Machine-learning estimates, not calculations

When the K_i-Mn_i complex in beta-Ga2O3 (C2/m) is calculated with ML-estimated HSE06 (remark: shallow levels aren't counted), the +4/+3 level relative to the VBM is 1.05 eV. We ran ML-estimated HSE06 on the B_Si-Se_O pair in α-quartz SiO2 (remark: shallow levels aren't counted) and found that its ε(+3/+1) − E_V is 0.55 eV. When Br on O's site next to W on Hf's site in monoclinic HfO2 (P21/c) is calculated with surrogate HSE06 (remark: shallow levels aren't counted), the transition level above valence band (+2/+1) is 3.08 eV. We ran ML-HSE06 on Hf on Ga's site next to a vacancy of N in wurtzite GaN (remark: shallow levels aren't counted) and found that its +1/0 level relative to the VBM is 2.41 eV. We ran estimated HSE06 on a nearest-neighbor pair of a Na_i interstitial and Be in place of one Ge atom in quartz-type GeO2 (remark: shallow levels aren't counted) and found that its +1/0 thermodynamic level (from VBM) is 1.52 eV. When the first-neighbour pair formed by the As-on-N substitution and a single C atom replacing N in wurtzite AlN (P63mc) is calculated with ML-HSE06 (remark: shallow levels aren't counted), the ε(+1/0) above the valence band maximum is 1.9 eV. When a nearest-neighbor pair of a lithium interstitial and an extra, interstitial lithium atom in diamond-cubic Ge is calculated with ML-predicted HSE06 (remark: shallow levels aren't counted), the ε(+2/0) above the valence band maximum is 0.63 eV. When a complex of Mn on the Zn site and interstitial Co in crystalline InGaZnO4, with Ga and Zn ordered in rows is calculated with ML-HSE06 (remark: shallow levels aren't counted), the (+2/+1) level measured from the valence band maximum is 2.11 eV. We ran estimated HSE06 on B on the C sublattice and the Sr_Si substitutional defect on neighbouring sites in 4H-SiC (P63mc) (remark: shallow levels aren't counted) and found that its location of ε(0/-1) above the valence band edge is 1.33 eV. When an interstitial Fe atom next to an interstitial vanadium atom in Si (silicon) is calculated with estimated HSE06 (remark: shallow levels aren't counted), the transition level above valence band (+1/0) is 0.89 eV. We ran ML-HSE06 on Al on Zr's site next to Li on Zr's site in monoclinic ZrO2 (remark: shallow levels aren't counted) and found that its ε(-2/-4) above the valence band maximum is 2.18 eV. We ran ML-predicted HSE06 on the nearest-neighbour pair of a single Al atom replacing Si and Ca occupying one Zr site in zircon (ZrSiO4) (remark: shallow levels aren't counted) and found that its 0/-1 level relative to the VBM is 0.79 eV. We ran surrogate HSE06 on the Zn_Si substitutional defect and the Zn-on-Si substitution side by side in β-Si3N4 (P63/m) (remark: shallow levels aren't counted) and found that its transition level for -3/-4 relative to the VBM is 2.94 eV. When the first-neighbour pair formed by substitutional Br on the S site and interstitial Li in zinc-blende ZnS (F-43m) is calculated with estimated HSE06 (remark: shallow levels aren't counted), the thermodynamic charge transition level (+2/0) from the valence band is 2.5 eV. When Mo in place of one Si atom beside substitutional La on the Hf sublattice in hafnon (HfSiO4) is calculated with surrogate HSE06 (remark: shallow levels aren't counted), the ε(-2/-3) above the valence band maximum is 6.86 eV. When one Li atom in place of a host W atom directly beside the Na interstitial in 2H-WS2 (P63/mmc) is calculated with ML-predicted HSE06 (remark: shallow levels aren't counted), the transition level above valence band (0/-1) is 0.32 eV.